ML-r2SCAN meta-GGA gives KYAgCO$_{3}$F$_{3}$ in P$\bar{1}$ a mean electron effective mass of 0.81 electron masses.
ML-r²SCAN+rVV10 predicts that K$_{2}$Sn$_{2}$S$_{5}$ in C2/c has a mean electron effective mass of 0.55 electron masses.
ML-r2SCAN meta-GGA gives SmCuTeS in Pbca a mean electron effective mass of 0.46 electron masses.
ML-r2SCAN meta-GGA gives KOsBeH7 in P63mc a mean electron effective mass of 1.38 electron masses.
ML-HSE06 with spin-orbit coupling where it matters, over all directions predicts that InSiBiS in Pmn21 has a mean electron effective mass of 0.164 electron masses.
ML-r²SCAN+U+rVV10 gives Ag3MnCl5 in I4/mcm a mean electron effective mass of 0.39 electron masses.
ML-HSE06 hybrid DFT gives gadolinium cuprate (Gd$_{2}$CuO$_{4}$) in I4/mmm a mean electron effective mass of 0.72 electron masses.
ML-r²SCAN+rVV10, without spin-orbit coupling, over all directions gives Cd$_{2}$MgTi$_{3}$O$_{9}$ in P4/mmm a mean electron effective mass of 0.78 electron masses.
ML-r2SCAN meta-GGA predicts that SrMgSbF in P4/nmm has a mean electron effective mass of 0.35 electron masses.
ML-r2SCAN meta-GGA gives barium lanthanum indate (BaLaInO$_{4}$) in Pca2$_{1}$ a mean electron effective mass of 0.49 electron masses.
ML-r²SCAN+U predicts that copper chromate (CuCrO$_{4}$) in C2/m has a mean electron effective mass of 5.7 electron masses.
ML-r²SCAN+U gives Li3Zn3Ti6O16 in P21 a mean electron effective mass of 6.6 electron masses.